Values estimated by a neural network for known or invented materials (not simulated directly)

Q: What does ML-r²SCAN give for tetragonal Cs3PtH5 (P4/mbm, No. 127)?
A: The electron effective mass m* is 0.89 m_0.

Task: estimate the ML-r²SCAN+U result for rhombohedral GdCrF6 (R-3, No. 148).
Answer: electron effective mass m* 7.1 m_0

Q: What does ML-r²SCAN+rVV10 give for monoclinic KScSiS4 (P21/m, No. 11)?
A: The electron effective mass m* is 1.45 m_0.

Task: estimate the ML-r²SCAN result for SrGe(CN2)Cl2 (Cm).
Answer: electron effective mass m* 1.01 m_0

Task: estimate the ML-r²SCAN result for monoclinic Rb3Ca2PaO6 (C2/m, No. 12).
Answer: electron effective mass m* 10.6 m_0

Task: estimate the ML-r²SCAN result for orthorhombic Mg2(CO3)F2 (Pbcn, No. 60).
Answer: electron effective mass m* 0.78 m_0

Task: estimate the ML-r²SCAN+rVV10 result for tetragonal Fr2K2OI2 (I4/mmm, No. 139).
Answer: electron effective mass m* 0.33 m_0

Task: estimate the ML-r²SCAN result for orthorhombic LaGdZn2Sb2S2 (Cmc21, No. 36).
Answer: electron effective mass m* 0.38 m_0